{"compound": "Ca5Mg5Mn2O12", "space_group": "C2/c", "method": "ML-r²SCAN+U shifted to the HSE06 gap", "birefringence at 589 nm": 0.0121}
{"compound": "UZrNb2O10", "space_group": "Fddd", "method": "ML-r²SCAN shifted to the HSE06 gap", "birefringence at 589 nm": 0.080}